Rough figures, taken from calculations and perturbed at random.

If approximate HSE06 is used for the F–Ti complex (F(C)–Ti(Si)) in 4H-SiC (P6_3mc), the resulting metastable trap depth E_c − E_t (+3/+2) is about 2.01 eV.
Approximate HSE06 | the Cl–Cl complex (Cl(O)–Cl(O)) in alpha-Al2O3 (R-3c) | metastable trap depth E_c − E_t (+1/0) | 1.06 eV
Property: metastable trap depth E_c − E_t (-1/-2); system: the N–N complex (N(Te)–N(Te)) in cubic ZnTe (remark: a lower state of N_Te–N_Te(-1) may be missing); approximate HSE06 value: about 1.7 eV.
The predicted metastable trap depth E_c − E_t (0/-1) for the F–Sr complex (F(O)–Sr(Hf)) in ferroelectric orthorhombic HfO2, using approximate HSE06, is 5.91 eV.
At the approximate HSE06 level, the metastable trap depth E_c − E_t (0/-1) for the Mg–Mg complex (Mg(Ti)–Mg(Ti)) in rutile TiO2 (remark: sensitive to the host's soft mode; the host may rearrange around Mg_Ti–Mg_Ti(0)) is 2.90 eV.
System: interstitial N next to interstitial N in 4H-SiC (P63mc); functional: approximate HSE06; metastable trap depth E_c − E_t (+1/0): about 1.69 eV.
Using approximate HSE06, we find that the metastable trap depth E_c − E_t (0/-1) for the Ga–Hf complex (Ga(Al)–Hf(Al)) in theta-Al2O3 (C2/m) is 1.6 eV.
This section concerns the C–La complex (C(O)–La(Zr)) in monoclinic ZrO2 (P2_1/c), whose metastable trap depth E_c − E_t (+2/+1) in approximate HSE06 is 2.1 eV.
